junction between β-AlGaO3 and β-Ga1.5Sc0.5O3 on a (−201) β-Ga2O3 substrate | an ML model of a dielectric-dependent hybrid+SOC (remark: this method failed a lab check) | valence band offset E_v(β-AlGaO3) − E_v(β-Sc0.5Ga1.5O3): -0.2 eV
In3AsP2 [#9], substitutional carbon impurity at the phosphorus site | ML-HSE06 hybrid DFT (remark: further charges may be stable) | trap level E_t − E_v (0/-1): 0.0 eV
Sr2CuFeO3S [#129] | ML-r2SCAN and PBEsol+U | ε(0): 20
lead(001)/fluorite-structured cadmium fluoride (110) stack | ML-r2SCAN+rVV10 (remark: this method failed a lab check) | work of separation (WoS): 0.7 J/m^2
GaSb16Sc15O48 [R3] | ML-r2SCANh | formation energy per atom: -2.5 eV/atom
Ta2TeO6 [#136] | ML-r2SCAN meta-GGA | predicted energy band gap: 0.6 eV
Cs2CoRhSe4 [#121] | ML-r2SCAN meta-GGA | Tr(κ_L)/3 of the isotopically pure material at 300 K (BTE, r2SCAN functional): 1.3 W m-1 K-1
TmAgGePt11W3 [P63mc] | ML-r2SCAN meta-GGA | ρ(300 K): 67 μΩ-cm
junction between β-Ga1.75In0.25O3 and β-AlGa0.75In0.25O3 on a (001) β-Al1.25In0.25Ga0.5O3 substrate | an ML model of a dielectric-dependent hybrid+SOC (remark: this method failed a lab check) | valence band offset E_v(β-In0.25Ga1.75O3) − E_v(β-AlIn0.25Ga0.75O3): 0.2 eV
ScTi electrode on silica | ML-r2SCAN meta-GGA (remark: a learned potential made the glass; this method failed a lab check) | gate electrode EWF: 3.3 eV
CaBiPt2P2 [#26], (121) slab | ML-r2SCAN meta-GGA | E_surf: 0.8 J/m^2
Zr4VB3Ru2 [C2] | ML-r2SCAN meta-GGA | predicted energy band gap: 0.0 eV
MgIn8Ga3Sn [R-3] | ML-r2SCAN meta-GGA | formation energy per atom: 0.0 eV/atom
junction between BiGaO3 and calcium zirconate on a (001) Sr0.5Pb0.5Zr0.25Ti0.75O3 substrate | an ML model of a dielectric-dependent hybrid+SOC (remark: this method failed a lab check) | valence band offset E_v(BiGaO3) − E_v(CaZrO3): 1.3 eV
CaGeN2(110) (I-42d)/carbon(110) (Fd-3m) stack, lattice match 2 | ML-r2SCAN+rVV10 with HSE06 band edges | valence band offset E_v(CaGeN2) − E_v(C): -0.2 eV
cadmium selenide (10-10) (P6_3mc) grown on thorium dioxide (111) (Fm-3m) | ML-r2SCAN+rVV10 (remark: this method failed a lab check) | work of interfacial separation: 0.5 J/m^2
Tb2Ho2Cr3CoO12 [#24] | ML-r2SCAN+U (remark: without LO-TO splitting) | ω_max(Γ): 721 cm⁻¹
Sc2CoO4 [Fd-3m], (210) surface | an ML model of the study of adsorption in HSE06 (starting from r2SCAN's structures) | DFT-HSE06 adsorption energy of atomic sulfur: -0.4 eV
melt-quenched amorphous B0.77Te0.23O1.61 | ML-r2SCAN+rVV10 (remark: a learned potential made the glass) | elastic modulus: 39 GPa
fcc Au, dilute Zr impurity | ML-r2SCAN meta-GGA | impurity solution energy relative to its pure element: -1.8 eV
Na7GaCr10O20 [#160] | ML-r2SCAN and HSE06 | ε(0): 10
sulvanite-type Cu3TaTe4, (100) slab, from the bulk band edges | ML-HSE06 hybrid DFT | ionization potential (IP): 4.8 eV
P [#166], dilute Mo impurity | ML-r2SCAN+rVV10 | impurity solution energy relative to its pure element: 0.8 eV
ordered In2.5Al0.5O2 [#129] | ML-r2SCAN meta-GGA | formation energy per atom: -1.5 eV/atom
pentamagnesium digallide deposited on c-BN(110) | ML-r2SCAN with HSE06 band edges (remark: this method failed a lab check) | φ_Bn: 2.4 eV
SrPt2Cu4 [#139] | ML-r2SCAN meta-GGA | plasma frequency: 4.4 eV
Pt7NiSi16 [Fm-3m] | ML-r2SCAN, quasi-harmonic to first order | mean linear thermal expansion coefficient at 300 K from r2SCAN: 8 10⁻⁶/K
In0.375Ga0.625As/In0.625Al0.125Ga0.25As on In0.75Al0.25As(001) | ML-HSE06+SOC (remark: this method failed a lab check) | conduction band offset E_c(In0.625Al0.125Ga0.25As) − E_c(In0.375Ga0.625As): 0.1 eV
Te in Cu at 800 K | ML-r2SCAN meta-GGA | ΔG_seg (bulk → GB): -0.9 eV
platinum(001)/scheelite-structured strontium molybdate (001) stack | ML-r2SCAN+rVV10 (remark: this method failed a lab check) | work of separation (WoS): 0.8 J/m^2
HfTiSi3Se [#63], (010) slab | ML-r2SCAN meta-GGA | work function φ: 4.8 eV
Sr2Cu2CoO2S2 [#139], (101) slab, from the bulk band edges | ML-HSE06 hybrid DFT | ionization potential (IP): 4.4 eV